# Values estimated by a neural network for real and hypothetical materials

ML-r2SCAN predicts that FeCo4PtSi2 (P4/mmm) has a predicted band-gap energy of 0.00 eV.